# Properties predicted by machine learning for real and hypothetical materials (not calculations)

monoclinic La₂RuNi₂ in C2/m | ML-r²SCAN | bare plasma frequency ω_pl: 2.4 eV